tetragonal Ni2MgSc2 [#127]; ML-r²SCAN; plasmonic quality factor −ε1/ε2 at 633 nm 0.28
La2Ti3Zn4Ge [P-4m2]; ML-r²SCAN; plasmonic quality factor −ε1/ε2 at 633 nm 0.09
orthorhombic ZnRuCa2 [#38]; ML-r²SCAN; plasmonic quality factor −ε1/ε2 at 633 nm 0.21
orthorhombic Au5Pt2Mg [#55]; ML-r²SCAN; plasmonic quality factor −ε1/ε2 at 633 nm 0.50
tetragonal ordered Sr0.875Ca0.125MgSi [#123]; ML-r²SCAN; plasmonic quality factor −ε1/ε2 at 633 nm 0.00
LaMg2Fe2 [C2/m]; ML-r²SCAN; plasmonic quality factor −ε1/ε2 at 633 nm 0.16
tetragonal Sn2PdGe2 [#139]; ML-r²SCAN; plasmonic quality factor −ε1/ε2 at 633 nm 0.65
WCoRu2 [P4/mmm]; ML-r²SCAN; plasmonic quality factor −ε1/ε2 at 633 nm 0.08
Ca4Co4Si8OsRh3 [P21/c]; ML-r²SCAN; plasmonic quality factor −ε1/ε2 at 633 nm 0.06
Pd5CuSi [P4/mmm]; ML-r²SCAN; plasmonic quality factor −ε1/ε2 at 633 nm 0.30
tetragonal Al4Ir3Ba2As [#115]; ML-r²SCAN; plasmonic quality factor −ε1/ε2 at 633 nm 0.10
Ag2RhAu [P4/mmm]; ML-r²SCAN; plasmonic quality factor −ε1/ε2 at 633 nm 0.59
tetragonal Mg5Ag4PAu6 [#88]; ML-r²SCAN; plasmonic quality factor −ε1/ε2 at 633 nm 0.92
VRu2Pd8Ni [P4/mmm]; ML-r²SCAN; plasmonic quality factor −ε1/ε2 at 633 nm 0.75
orthorhombic NiLa2Si3 [#25]; ML-r²SCAN; plasmonic quality factor −ε1/ε2 at 633 nm 0.01
tetragonal RhSnZn6V8La [#129]; ML-r²SCAN; plasmonic quality factor −ε1/ε2 at 633 nm 0.03
Mg4Zr3Zn3Si2Rh6 [Pmm2]; ML-r²SCAN; plasmonic quality factor −ε1/ε2 at 633 nm 0.02
MgNi2Si [I4/mmm]; ML-r²SCAN; plasmonic quality factor −ε1/ε2 at 633 nm 0.06
tetragonal Pd8Y2As [#123]; ML-r²SCAN; plasmonic quality factor −ε1/ε2 at 633 nm 0.00
C4Zn5Ga [P4/mmm]; ML-r²SCAN; plasmonic quality factor −ε1/ε2 at 633 nm 0.07
hexagonal AlInMg [#189]; ML-r²SCAN; plasmonic quality factor −ε1/ε2 at 633 nm 1.46
monoclinic Pd7Cu4La3 [#12]; ML-r²SCAN; plasmonic quality factor −ε1/ε2 at 633 nm 0.03
rhombohedral Al9Ni3Er [#155]; ML-r²SCAN; plasmonic quality factor −ε1/ε2 at 633 nm 0.00
monoclinic GaAu2Pd [#6]; ML-r²SCAN; plasmonic quality factor −ε1/ε2 at 633 nm 0.55